We used a machine-learned model to estimate what the named method would give for every value below; these are not calculations or measurements. Some random noise has been added.

Estimated HSE06 puts the stepwise interstitial binding energy for an interstitial S atom trapped by a complex of one vacancy and one N on adjoining lattice sites in Si (remark: all defects neutral) at about 5.5 eV.
With exchange and correlation described by estimated HSE06, the binding energy (separated minus paired, all defects neutral) for the first-neighbour pair formed by Sc substituting for Si and interstitial Au in Si is 2.9 eV.
Q: What is the estimated HSE06 pairwise binding energy for the Ga_Ge substitutional defect next to a single Pt atom replacing Ge in Ge (Fd-3m) (remark: all defects neutral)? A: 0.2 eV.
Q: What is the estimated HSE06 incremental interstitial binding energy for H at an interstitial site added to the Sb2V complex in Si (Fd-3m) (remark: all defects neutral)? A: about 2.4 eV.
Estimated HSE06 pair binding strength (energy by which the neutral pair lies below its separate neutral constituents) for the first-neighbour pair formed by an interstitial N atom and the Hf-on-Si substitution in SiGe: 1.9 eV.
When the vacancy-centred AlBV cluster in germanium is treated with estimated HSE06, the cluster binding energy (isolated neutral vacancy and dopants minus the neutral cluster) is about 0.5 eV.
As for silicon containing an interstitial Ag atom and In at a site normally held by Si as nearest neighbours, the pair binding energy (neutral charge states, negative if unbound) with estimated HSE06 comes out at about 1.64 eV.
As for the Mg3V cluster in Si (Fd-3m) after capturing Zr at an interstitial site (remark: all defects neutral), the incremental interstitial binding energy with estimated HSE06 comes out at about 2.1 eV.
